These calculated values have been blurred a little, so none is exact.

Q: What is the approximate DFT-r2SCAN 3D migration energy barrier E_m for migration of the Hf interstitial in diamond-cubic germanium (Fd-3m, no. 227, 2+ charge state, unpaired electrons: 2)? A: about 1.5 eV.
The approximate DFT-r2SCAN functional places the 3D migration energy barrier E_m for the Ta–vacancy pair moving on the Ir sublattice in fcc iridium (Fm-3m, no. 225) at about 3.07 eV.
In approximate DFT-r2SCAN, the 3D migration energy barrier E_m associated with migration of the Ni interstitial in rock-salt magnesium oxide (Fm-3m, no. 225, 2+ charge state, unpaired electrons: 2) is about 0.55 eV.
We consider Mg migration by the interstitial mechanism in BN (F-43m, zinc-blende, charge +2), for which the approximate DFT-r2SCAN 3D migration energy barrier E_m is 2.05 eV.
Within approximate DFT-r2SCAN, the 3D migration energy barrier E_m for P migration by the interstitial mechanism in SiC (F-43m, 3C, charge +3) (remark: In r2SCAN a form with the displaced host atom further from the guest, or the host further rearranged, lies up to 0.5 eV below the lowest compact form) comes to 1.2 eV.
Modelling the Y–vacancy pair moving on the Ga sublattice in wurtzite gallium nitride (P63mc, no. 186, 3- charge state) with approximate DFT-HSE06, one finds that the migration energy barrier E_m parallel to the (0 0 1) plane is 2.51 eV.
The 3D migration energy barrier E_m obtained with approximate DFT-r2SCAN for Na migration by the interstitial mechanism in MgO (Fm-3m, rock-salt, charge +1) is about 0.11 eV.
For the 3D migration energy barrier E_m for Br migration by the interstitial mechanism in GeO2 (P42/mnm, rutile, charge -1), the approximate DFT-r2SCAN value is 1.29 eV.
